Formula & Space group & Case & Theory & Result \\
\hline
Y3Cu2Pt3 & P-62m & (11-21) surface & ML-RPBE & *CO adsorption energy ΔE from RPBE -1.14 eV \\
CePt$_8$ & I4/mmm & (101) slab & ML-RPBE & RPBE ΔE$_{ads}$(*Cl) -0.97 eV \\
O$_5$Pt$_2$ & R-3m & (0001) slab & ML-RPBE & RPBE ΔE$_{ads}$(*H) -1.45 eV \\
Ni2Co2Al & R-3m & (01-15) surface & ML-RPBE & RPBE ΔE$_{ads}$(*O) -0.23 eV \\
Hf2CrGe2 & P4/mbm & (310) surface & ML-RPBE & *OH adsorption energy ΔE from RPBE -1.96 eV \\
Fe$_3$Ba$_4$ & C2/m & (20-1) slab & ML-RPBE & *COOH adsorption energy ΔE from RPBE -1.58 eV \\
CaNi$_6$Al$_2$ & P4/mmm & (001) slab & ML-RPBE & RPBE ΔE$_{ads}$(*H) -0.42 eV \\
CsK$_2$Bi$_3$O$_6$ & C2/c & (010) slab & an ML model of the study of adsorption in HSE06+D4 (starting from r2SCAN+rVV10's structures) & energy of adsorption of CO from the D4-corrected HSE06 hybrid functional -0.53 eV \\